Compound & Space group & System & Theory & Remark & Result \\
\hline
cesium rubidium vanadium bromide (Cs2RbVBr6) & Fm-3m, no. 225 & - & ML-r2SCAN+U+rVV10 shifted to the HSE06 gap & - & α_dir(589 nm) 0.0 per μm \\
yttrium cadmium sulfide (Y2CdS4) & I-4m2, no. 119 & - & ML-r2SCAN & - & first-moment Debye temperature 358 K \\
amorphous Hf65Ti21Co14 oxide & - & - & ML-r2SCAN+rVV10 & a learned potential made the glass & average coordination number of the cations 6.07 \\
vanadium germanide (V5Ge) & P42/mmc, no. 131 & - & ML-r2SCAN+rVV10 & - & unsigned degree of spin polarisation at EF 2.4 % \\
strontium scandium molybdenum oxide (Sr3Sc2MoO9) & P-3m1, no. 164 & temperature: 300 K & ML-r2SCAN & - & isochoric heat capacity Cv 2.52 MJ/(m³ K) \\
CuAl4B2O10 & I4122 & - & ML-r2SCAN+U & - & energy offset ΔE to the next same-spin valence band 0.010 eV \\
Mo3Te4(10-11) [R-3] grown on TiN(100) [Fm-3m] & - & - & ML-r2SCAN+rVV10 & - & shortest interatomic distance across the interface 2.68 Å \\
intermetallic Ag2Al2Ga5 & P-1, no. 2 & - & ML-r2SCAN & - & solar absorptance of an opaque sample 19.2 % \\
La2OIr3Ge4 & P-4m2, no. 115 & - & ML-r2SCAN & - & N(EF) including spin-orbit coupling 0.538 per eV per atom \\
magnesium cadmium ruthenium oxide (Mg2CdRu3O9) & P21/c, no. 14 & - & ML-HSE06, of the electrons alone, at long wavelengths & - & double refraction 0.341 \\
silver iridium fluoride (Ag2IrF6) & P-3m1, no. 164 & (01-11) surface, from the bulk band edges & ML-HSE06 & - & electron affinity 5.95 eV \\
Ba2Ca3Ru2 & C2/m & - & ML-r2SCAN & - & reflectivity at 450 nm 51.6 % \\
GaSb0.9375As0.0625/In0.5Al0.5As0.3125Sb0.6875 interface on InAs0.0625P0.9375(110) & - & - & ML-HSE06+SOC & - & estimated band gap Eg of the second layer 0.80 eV \\
SrGd2HfZr2Sn8O26 & P-1 & - & ML-r2SCAN & - & phonon free energy Fph(298 K) 39 meV per atom \\
Cs2ScSn2SbTe6 & P-1, no. 2 & - & ML-r2SCAN+rVV10 & - & energy separation to the next conduction band 0.28 eV \\
scandium iron arsenide (Sc3Fe4As4) & Fmmm, no. 69 & - & ML-r2SCAN & - & total magnetic moment per atom 0.001 μ_B/atom \\